Estimated by a model fitted to DFT

monoclinic HfO2, Ba on Hf's site next to interstitial Co | estimated HSE06 | stabilization energy of the pair in Ba_Hf(-1) + Co_i(+2) → Ba_Hf–Co_i(+1) 1.65 eV